Machine-learning estimates, not calculations

periclase (magnesium oxide), Ni$_{i}$–S$_{O}$ complex / ML-hybrid DFT (HSE06) / binding energy (positive if they attract) (S_O(0) + Ni_i(+1) → S_O–Ni_i(+1)) 0.31 eV
diamond (carbon), C$_{i}$–Co$_{C}$ complex / ML-estimated hybrid DFT (HSE06) / binding energy (positive if they attract) (Co_C(0) + C_i(0) → Co_C–C_i(0)) 3.75 eV
diamond-cubic Ge (Fd-3m), Te on Ge's site next to interstitial H / estimated hybrid DFT (HSE06) / binding energy (positive if they attract) (Te_Ge(+2) + H_i(-1) → Te_Ge–H_i(+1)) 1.3 eV
alpha-quartz SiO2 (P3221), As on O's site next to Zn on Si's site / ML-estimated hybrid DFT (HSE06) / binding energy (positive if they attract) (between neutral defects) 5.17 eV
3C-silicon carbide (F$\bar{4}$3m), complex formed by the vanadium interstitial and a substitutional Mn impurity at the C site / surrogate hybrid DFT (HSE06) / binding energy (positive if they attract) (Mn_C(+1) + vanadium_i(+1) → Mn_C–vanadium_i(+2)) 1 eV
fluorite calcium fluoride, Te$_{F}$–Ca$_{F}$ complex / surrogate hybrid DFT (HSE06) / binding energy (positive if they attract) (Ca_F(+3) + Te_F(0) → Ca_F–Te_F(+3)) 2.48 eV
h-boron nitride (P6$_3$/mmc), Na$_{B}$–Li$_{B}$ complex / estimated hybrid DFT (HSE06) / binding energy (positive if they attract) (Li_B(-2) + Na_B(-2) → Li_B–Na_B(-4)) -1.71 eV
IGZO (InGaZnO$_4$) (P2/m), Y$_{In}$–Na$_{Ga}$ complex, an ordered alloy / surrogate hybrid DFT (HSE06) / binding energy (positive if they attract) (Na_Ga(0) + Y_In(0) → Na_Ga–Y_In(0)) 0.15 eV